Task: estimate the ML-r2SCAN result for As$_8$Cr$_{16}$Re$_3$Si$_{31}$ (Cm, No. 8).
Answer: bulk modulus 184 GPa